Neural-network predictions for possibly hypothetical materials (not simulated directly)

We ran ML-DFT-r2SCAN on NaLi₂Gd₃H₂₄N₁₂ [P4₂/mmc] and found that its hole mass is 5.0 m_e.
When YZr₂Fe₃ [P4/mmm] is calculated with ML-DFT-r2SCAN, the bulk modulus is 88 GPa.
We ran ML-r2SCAN with HSE06 band edges on B_Si in CaAlSiO₄F [C2/c] (remark: further charges may be stable) and found that its transition level above valence band (0/-1) is 1.77 eV.
When a BaLi₃Se₆(010) slab [Pnn2] is calculated with ML-r2SCAN+rVV10, the surface energy is 0.36 J/m².
When Y4Ga2S [C2/m] is calculated with ML-DFT-r2SCAN, the predicted band gap is 0.00 eV.
We ran ML-r2SCAN+rVV10 on a CdMoC₂(112̄0) slab [P6₃mc] and found that its surface energy is 1.42 J/m².
When Nb3Fe7CoAl [P3m1] is calculated with ML-DFT-r2SCAN, the plasma frequency is 2.01 eV.
When an Y₄₂Zn₂Si₇NiAu₁₄(011) slab [Immm] is calculated with ML-DFT-r2SCAN, the work function is 3.26 eV.
We ran ML-r2SCAN+rVV10 on Sr₂Ru₃O₁₀(100) [C2/m] grown on La₂SiO₅(010) [P2₁/c] (remark: this method failed a lab check) and found that its work of separation is 1.01 J/m².
When CdCo₂TeSe₆ [P4₂/mmc] is calculated with ML-rev-vdW-DF2, the formation energy is -0.17 eV per atom.
We ran ML-DFT-r2SCAN on a-K₁₃As₃₅Se₅₂ (at.%) (remark: a learned potential made the glass) and found that its static dielectric constant is 12.1.
When Nb5Sb4 on Ge(110) is calculated with ML-r2SCAN with HSE06 band edges (remark: this method failed a lab check), the electron barrier is 0.59 eV.